{"compound": "ThRuSb", "space_group": "No. 216", "method": "ML-HSE06", "predicted band gap [eV]": 0.79}